ML-r2SCAN+U predicts that Nb3 O16 Ru1 Sr8 [I422, tetragonal] has an electron effective mass m* of 1.89 m_e.
ML-r²SCAN predicts that C2 Ti3 (01-12) [R-3c, rhombohedral] has a work function Φ of 3.49 eV.
ML-HSE06 with spin–orbit coupling gives the Al0.5Ga0.5As0.75P0.25/Al0.625Ga0.375As0.8125P0.1875 interface grown on GaAs(110) (remark: this method failed a lab check) a band offset VBM(first layer) − VBM(second layer) of 0.06 eV.
an ML model of the study of adsorption in HSE06+D4 (starting from r2SCAN's structures) gives the (100) surface plane of YFO (YFeO3) [C2/m, monoclinic] a NH3 adsorption energy (HSE06+D4) of -0.99 eV.
ML-r2SCAN with HSE06 band edges predicts that Cu on Mg's site in MgCdSi2P4 [I-4] (in the growth that favours it most) (remark: further charges may be stable) has a midgap formation energy of 0.48 eV.
ML-r2SCAN+rVV10 with HSE06 band edges predicts that CaCO3 (10−14) (calcite structure) covered by Mo (110) has an n-type Schottky barrier of 3.02 eV.
ML-r²SCAN predicts that Cu1 F7 Pd1 [P-1, triclinic] has a formation enthalpy of -1.44 eV per atom.
ML-r²SCAN gives the (111) surface of Ga2Mo3O12 [Pba2] a specific surface energy of 0.52 J/m^2.